Predictions of a model fitted to DFT for possibly hypothetical materials (not first-principles results)

| Formula | Symmetry | Case | Functional | Remark | Result |
|---|---|---|---|---|---|
| Mg7Pt | Fm-3m | - | ML-r2SCAN+rVV10 | - | bulk modulus 55 GPa |
| Ru (10-10) contact to single-layer WSSe (S side down) | - | - | ML-r2SCAN+rVV10 with HSE06 band edges | this method failed a lab check | electron barrier 0.71 eV |
| face-centered cubic Au | - | dilute solid solution of indium | ML-DFT-r2SCAN | - | heat of solution from its element -0.61 eV |
| In3Sc2YSe6 | C2/m | Mo at the Se position, under the most favorable growth conditions for the defect | ML-r2SCAN+rVV10 with HSE06 band edges | further charges may be stable | formation energy with Fermi level in mid gap 3.27 eV |
| amorphous Ta27Ga19Se54 | - | - | ML-r2SCAN+rVV10 | a learned potential made the glass | density 7.42 g/cm³ |
| amorphous Si67Y17Al16 oxide | - | - | ML-DFT-r2SCAN | a learned potential made the glass | static dielectric constant 6.33 |
| Ru7Sc8LiN3 | Imm2 | - | ML-DFT-r2SCAN | - | phonon-limited resistivity at 300 K 25.5 μΩ cm |
| Zn9V8Be3N20 | C2/m | - | ML-DFT-r2SCAN | - | shear modulus 75 GPa |